amorphous Zn83Sb11Al6 oxide was studied in ML-r²SCAN+rVV10 (remark: a learned potential made the glass), where its modulus of elasticity equals 97 GPa. P-4m2 AlInP2(100) [zincblende (110)] on P-3m1 Hf2N2S(0001) was studied in ML-r²SCAN+rVV10 with HSE06 band edges, where its valence-band offset (film minus the substrate) equals 0.5 eV. orthorhombic Sc₂Se₃(001) covered by cubic PtP₂(110) was studied in ML-r²SCAN+rVV10 with HSE06 band edges, where its valence-band offset (film minus the substrate) equals 0.1 eV. The (10-12) face of La₄Nb₈Ni₂Ge₃As (P3m1, no. 156) was studied in ML-r²SCAN, where its workfunction equals 3.2 eV. Within ML-r²SCAN+rVV10, amorphous Ni73P27 oxide (remark: a learned potential made the glass) is found to have a ΔE_form of -2.0 eV/atom. Within ML-r²SCAN+rVV10, Mn₂AsPCl₄ (P3m1, no. 156) is found to have an electron band mass of 0.9 m_0. amorphous Al51Zr27Ta22 oxide was studied in ML-r²SCAN (remark: a learned potential made the glass), where its low-frequency dielectric constant equals 15. Within ML-r²SCAN+rVV10 with HSE06 band edges, the monolayer HfS₂/NbSe₂ interface (remark: this method failed a lab check) is found to have a Schottky barrier Φ_n of 0.8 eV. Na₄Li₉Pa₃S₁₄ (P2₁/m, no. 11) was studied in ML-r²SCAN, where its ε_s equals 14. GaSb/CdTe₀.₁₂₅S₀.₈₇₅ (substrate: Al₀.₀₆₂₅Ga₀.₉₃₇₅Sb(001)) was studied in ML-HSE06 + spin-orbit coupling (remark: this method failed a lab check), where its conduction-band offset (second layer minus the first layer) equals -0.5 eV. Within ML-r²SCAN, PtPbS (Pca2₁, no. 29) (remark: without LO-TO splitting) is found to have a highest phonon wavenumber at q = 0 (without LO–TO splitting) of 297 cm⁻¹. Within ML-r²SCAN+rVV10 with HSE06 band edges, orthorhombic ScAlN₂(100) [wurtzite (11-20)] covered by tetragonal Zn₃P₂(100), fit 2 is found to have a valence-band offset (film minus the substrate) of 1.7 eV. Within ML-GGA-PBEsol, Pb₂YCu₂Sn₂S (P4/nmm, no. 129) is found to have an electron-phonon resistivity at 300 K of 31 μΩ-cm. Ga₀.₈₁₂₅In₀.₁₈₇₅Sb/In₀.₀₆₂₅Al₀.₉₃₇₅As₀.₃₁₂₅Sb₀.₆₈₇₅ (substrate: GaSb(001)) was studied in ML-HSE06 + spin-orbit coupling (remark: this method failed a lab check), where its valence-band offset (first layer minus the second layer) equals 0.6 eV. Within ML-r²SCAN, non-crystalline (In₂O₃)₀.₅₀₄(MgO)₀.₄₅(Al₂O₃)₀.₀₄₇ (remark: a learned potential made the glass) is found to have a low-frequency dielectric constant of 14. Within an ML model of the study of adsorption in HSE06 (starting from r²SCAN's structures), the (10-14) surface of Y3Zn2Ni3Au (R-3m) is found to have a HSE06-calculated sulfur adsorption energy ΔE_S of -2.9 eV.